Estimates for ideal, clean interfaces

At the estimated r2SCAN+rVV10 level, a film of Fm$\bar{3}$m HfC(100) on Cmc2$_{1}$ Si$_{2}$N$_{2}$O(010) (remark: this method failed a lab check: work of separation) shows a separation work of 2.78 J/m².
At the estimated r2SCAN+rVV10 level, a film of F$\bar{4}$3m TiCoSb(110) on Fm$\bar{3}$m TbN(100) shows a separation work of 1.79 J/m².
According to estimated r2SCAN+rVV10, a film of P6$_{3}$/mmc Ru(10$\bar{1}$1) on Immm CsS(011) (remark: this method failed a lab check: work of separation) has a separation work of 1.62 J/m².
According to estimated r2SCAN+rVV10, a film of Pnnm Pd$_{2}$B(010) on I4/mmm SnF$_{4}$(001) (remark: this method failed a lab check: work of separation) has a separation work of 0.54 J/m².
According to estimated r2SCAN+rVV10, a film of I4$_{1}$/amd YSi$_{2}$(001) on Im$\bar{3}$m W(111) has a separation work of 4.47 J/m².
At the estimated r2SCAN+rVV10 level, a film of Pnma YAlO$_{3}$(110) on R$\bar{3}$c CaCO$_{3}$(0001) shows a separation work of 1.75 J/m².
At the estimated r2SCAN+rVV10 level, P3121 Se(10-10) on Fm-3m Na2Te(111) shows a separation work of 0.34 J/m².
At the estimated r2SCAN+rVV10 level, R-3m PtCoO2(0001) on Pca21 ZrO2(100) (remark: this method failed a lab check: work of separation) shows a separation work of 2.84 J/m².
According to estimated r2SCAN+rVV10, P4/mmm FePt(001) on C2/c Bi2Ti4O11(201) (remark: this method failed a lab check: work of separation) has a separation work of 2.18 J/m².
At the estimated r2SCAN+rVV10 level, a film of I4/m Nb$_{5}$Te$_{4}$(110) on P4$_{2}$/mnm SnO$_{2}$(101) (remark: this method failed a lab check: work of separation) shows a separation work of 1.24 J/m².
At the estimated r2SCAN+rVV10 level, a film of R$\bar{3}$m RbTmO$_{2}$(0001) on R$\bar{3}$m Bi$_{4}$Te$_{3}$(10$\bar{1}$4) shows a separation work of 0.42 J/m².
According to estimated r2SCAN+rVV10, a film of Cmc2$_{1}$ BaZnF$_{4}$(010) on Fddd Sc$_{2}$Te$_{3}$(001) has a separation work of 0.72 J/m².